Estimates, from a fitted model

Each compound, then its ML-estimated bandgap [eV]
Al6S7 is 2.45
BaCuSeCl is 2.86
Li0.99Rb0.01NdTi2O6 is 3.60
Ga2Zn8Al10Cs2S27 is 3.89
Cu0.59Mn2.41O4 is 1.48
SbS is 1.29
SrCs3Cl5 is 7.62
V3Ti3Tm4Li3O21 is 2.94
AgMgI3O9 is 3.37
Sn2K2CsI2Br5 is 2.08
Cs2SnAu2O4 is 2.80
InLaBa2Se5 is 2.31
SiAg2Se3 is 1.86
Ag0.85BiCu0.15S2Se4Sn2 is 1.07
In5RbSe6 is 1.63
NiFeAlHfO6 is 2.17